These calculated values have been blurred a little, so none is exact

According to approximate HSE06, the Mg_Hf substitutional defect paired with substitutional Si on the Hf site at nearest-neighbour distance in monoclinic HfO2 [P21/c] (remark: some electrons of Mg_Hf–Si_Hf(-3) may be the host's own; some electrons of Mg_Hf–Si_Hf(-4) may be the host's own; Mg_Hf–Si_Hf(-4) may not be converged) has a transition level for -3/-4 relative to the VBM of 5.59 eV.